LaGeSbSe glass (atomic ratio La:Ge:Sb:Se = 20:32:17:31) | ML-r²SCAN+rVV10 (remark: a learned potential made the glass) | E: 43.0 GPa